ML estimates for possibly hypothetical materials.

Calculations on C on the As site (C_As) in Ba3(BS3)As (space group P6_3/mmc) with ML-HSE06 (remark: further charges may be stable) yield a transition level above valence band (0/-1) of 1.2 eV.
With ML-HSE06, we obtain for a Ca interstitial (Ca_i) in BaCa7S8 (space group P-1) (remark: further charges may be stable) a transition level above valence band (0/-1) of 3.5 eV.